# Estimates from a network trained on simulations for materials that may not exist (not calculations)

With ML-HSE06, we obtain for Rb3YTb2Se6 [C2/m] (remark: 4f levels left out) an estimated E_gap of 2.81 eV.

With ML-r2SCAN, we obtain for Sr2Ca3ScNiAu3 [P1] a plasma energy ħω_p of 2.32 eV.

With an ML model of a dielectric-dependent hybrid + SOC, we obtain for β-Al0.25Ga1.75O3/β-In0.5Ga1.5O3 on β-Al0.75Ga1.25O3(001) (remark: this method failed a lab check) a VBM of β-Al0.25Ga1.75O3 relative to β-In0.5Ga1.5O3 of -0.20 eV.

Calculations on a-La0.68Hf0.32O1.66 with ML-r²SCAN+rVV10 (remark: a learned potential made the glass) yield a formation energy relative to the pure elements of -3.74 eV atom⁻¹.

With an ML model of a learned potential, we obtain for amorphous Ge15Ga30Te44S11 a density of 4.89 g/cm^3.

With ML-r2SCAN, we obtain for the silver–manganese anti-site defect pair in Mn2Ag3Sb3Pd12 [Pm] (charge: 0) a defect formation energy E_form of a closely spaced antisite pair of -0.07 eV.

With ML-r²SCAN with HSE06 band edges, we obtain for S on N's site in Tb3ONSe2 [C2/m] (in the growth that favours it most) (remark: further charges may be stable) a formation energy ΔEf with the Fermi level at the center of the bandgap of 0.10 eV.

Calculations on Ta2Ir2SnGe [Pm] (temperature: 300) with ML-r2SCAN yield a direction-averaged phonon thermal conductivity of the isotopically pure crystal at 300 K from the Boltzmann transport equation with r2SCAN of 19.9 W/m-K.

Calculations on a (010)-oriented surface of CsCdAl2P3 [Ama2] with ML-r2SCAN yield a VBM depth below vacuum of 3.20 eV.

Calculations on an a-Y0.8Al0.2O1.5/monolayer MoTe2 stack with ML-r²SCAN with hybrid band edges (remark: a learned potential made the glass; this method failed a lab check) yield a CBM of Y0.8Al0.2O1.5 relative to MoTe2 of 2.80 eV.

With ML-r2SCAN, we obtain for Y3IrO7 [C222_1] (remark: without LO-TO splitting) a highest phonon wavenumber at q = 0 (without LO–TO splitting) of 782 1/cm.

Calculations on Li4Mn3O8 [R-3m] with ML-r²SCAN+U yield an estimated E_gap of 2.09 eV.

With ML-DD-RSH-CAM with spin-orbit coupling, we obtain for CaTi8Cd7N16 [P2_1] an estimated E_gap of 3.05 eV.

Calculations on the interface of Ba0.5Sr0.5Hf0.5Ti0.5O3 with LaScO3 (substrate: K0.5Na0.5TaO3(001)) with an ML model of a dielectric-dependent hybrid + SOC (remark: this method failed a lab check) yield a CBM of LaScO3 relative to Ba0.5Sr0.5Hf0.5Ti0.5O3 of 1.95 eV.

Calculations on Cu2HfRuS5 [I-4] with ML-r²SCAN+rVV10 yield a heat of formation of -0.73 eV atom⁻¹.

With ML-r2SCAN, we obtain for La4Hf3Ni10Au2N5 [Pmm2] a plasma energy ħω_p of 2.41 eV.

Calculations on YbNiGe2 [Immm] with ML-r2SCAN yield an estimated E_gap of 0.00 eV.

With ML-r²SCAN+rVV10, we obtain for a (100)-oriented surface of CuGeAsS [Pca2_1] (from the bulk band edges) a VBM depth below vacuum of 4.89 eV.

Calculations on Cu2MnGeTe2S2 [C2] with ML-r2SCAN yield a CBM effective mass of 0.32 m_0.

Calculations on CsRbLi2Au2O2 [P-1] with ML-r²SCANh (remark: without LO-TO splitting) yield a highest phonon wavenumber at q = 0 (without LO–TO splitting) of 708 1/cm.

With ML-r²SCAN+rVV10, we obtain for the (0001) surface of Hf4In3AlC2 [P-6m2] a surface energy per unit area of 0.88 J/m^2.

Calculations on Bi2CoTi3O10 [I-4m2] with ML-r²SCAN+U yield an effective mass of holes of 3.9 m_0.

Calculations on C4H10Cu2I2N2 [C2/c] with ML-r2SCAN yield a static dielectric constant of 4.98.

Calculations on a-Al0.69Zr0.31O1.655 with ML-r²SCAN with HSE06's shift (remark: a learned potential made the glass; this method failed a lab check) yield an estimated optical gap E_opt from Tauc extrapolation of 5.51 eV.